Properties predicted by machine learning for materials that may not exist:

- NaAc3Co2O9 (space group P321): ML-r2SCAN+U electron density of states mass 2.18 m_e
- tetragonal PrBi2AuO4 (space group P4/mmm, no. 123): ML-r2SCAN+rVV10 shifted to the HSE06 gap direct absorption at 589 nm 1.3 per μm
- La3LiSnSe7 (space group P63): ML-r2SCAN largest shear d 36 pC/N
- cubic LaNiSi4 (space group F-43m, no. 216): ML-r2SCAN daylight through a 10 nm film 17.6 %
- triclinic C15H9Br2NO3 (space group P-1, no. 2): ML-r2SCAN+rVV10 shifted to the HSE06 gap direct absorption at 589 nm 0.0 per μm
- germanium(111)–zirconium monoarsenide interface: ML-r2SCAN with HSE06 band edges (remark: this method failed a lab check) hole barrier 0.15 eV
- orthorhombic Y3Co (space group Cmcm, no. 63): ML-r2SCAN elastic constant (C33) 75 GPa
- Nd3ONSe2 (space group C2/m): ML-r2SCAN + spin-orbit coupling conduction spin splitting coefficient α 0.0000 eV Å
- tetragonal ScSiRh6 (space group P4/mmm, no. 123): ML-r2SCAN interband ε2 (3 eV) 17.8
- Y2Au5Zn5 (space group Pmmm): ML-r2SCAN daylight through a 10 nm film 41.1 %
- orthorhombic C8H20N2O2Sn (space group Aea2, no. 41): ML-r2SCAN+rVV10 shifted to the HSE06 gap onset of direct absorption at 1 per μm 4.85 eV
- tetragonal Mn5Nb12In15FeCo (space group P-4, no. 81): ML-r2SCAN spin polarisation at Fermi level -2 %
- orthorhombic TaFe2B4 (space group Immm, no. 71): ML-r2SCAN reflectance (550 nm) 51.3 %
- La2Rh3CuGe4 (space group P-4m2): ML-r2SCAN largest atomic moment 0.249 μB
- LiNbAs3P3O15 (space group P4mm): ML-r2SCAN electron mass (in the ab plane) 2.08 m_e
- tetragonal UAsSe (space group P4/nmm, no. 129): ML-r2SCAN+rVV10 lowest plasmon 17.1 eV
- cubic boron arsenide (110) with a monoclinic molybdenum dioxide (010) overlayer: ML-r2SCAN+rVV10 with HSE06 band edges (remark: this method failed a lab check) hole barrier 0.51 eV
- MgBNiO4 (space group I4mm): ML-r2SCAN+U longitudinal sound speed 8.39 km/s
- tetragonal GdNi2B2 (space group I4/mmm, no. 139): ML-r2SCAN volume 11.8 Å³/atom
- Ta2Al42GaSnPd2 (space group P4mm): ML-r2SCAN net moment 0.000 μB/atom
- R32 Ni3S2(10-11) on Fm-3m Cu(111), fit 3: ML-r2SCAN+rVV10 contact potential -0.26 eV
- monoclinic Hf3Pd4P4 (space group Pm, no. 6): ML-r2SCAN lowest plasma frequency 0.79 eV
- tungsten(100) [Im-3m] on a tungsten(110) [Im-3m] substrate: ML-r2SCAN+rVV10 shortest distance across 2.62 Å
- orthorhombic Sr2Gd2O5 (space group Pnma, no. 62): ML-r2SCAN electronic polarisability 17.8 Å³ per formula unit
- trigonal PrScMoSe6 (space group P312, no. 149): ML-r2SCAN electron polaron binding 28 meV
- monoclinic Sc4GaSe2S (space group P2/m, no. 10): ML-r2SCAN+rVV10 formation energy with spin-orbit coupling -1.62 eV/atom
- cubic yttrium dihydride (111) on a tetragonal CuAu(101) substrate: ML-r2SCAN+rVV10 shortest distance across 1.90 Å
- monoclinic CuZn(OH)3Br (space group P21/m, no. 11), (10-1) slab: ML-r2SCAN+rVV10 estimated gap at face 1.23 eV
- tetragonal YNiSi3 (space group I4mm, no. 107): ML-r2SCAN resistivity times mean free path 17.9 ×10⁻¹⁶ Ω m²
- CsYZnSe3 (space group Cmcm): ML-r2SCAN+rVV10 shifted to the HSE06 gap onset of direct absorption at 1 per μm 3.24 eV
- orthorhombic Ag2NiF6 (space group Pnnm, no. 58): ML-r2SCAN magnon bandwidth 109 meV
- tetragonal Pt5Si2 (space group I4/m, no. 87): ML-r2SCAN formation energy with spin-orbit coupling -0.55 eV/atom